Estimated by a model fitted to DFT

iron monoboride (001) deposited on aluminum(110) by ML-predicted r2SCAN+rVV10 -> ideal work of separation 3.03 J/m^2
CuPd(110) on PdSi(011) (MnP structure) by ML-predicted r2SCAN+rVV10 (remark: this method has passed no lab check, and failed one on pairs that react) -> ideal work of separation 3.19 J/m^2